an ML model of a dielectric-dependent hybrid + spin-orbit coupling predicts that the β-Al1.25In0.5Ga0.25O3–β-AlIn0.5Ga0.5O3 heterointerface, pseudomorphic on β-Ga2O3(001) (remark: this method failed a lab check) has a conduction band step from the first layer to the second layer of -0.31 eV.
ML-r2SCAN+rVV10 gives Sn(101) on 4H SiC(10-10) (remark: this method failed a lab check) a work of separation W_sep of 2.24 J/m2.
ML-r2SCAN+rVV10 gives a-Si0.38Mg0.34P0.28O1.8 (remark: a learned potential made the glass) an elastic modulus of 71 GPa.
ML-r2SCAN+rVV10 predicts that a (001)-oriented surface of silver bismuth selenide (Fd-3m) has a surface energy per unit area of 0.50 J/m2.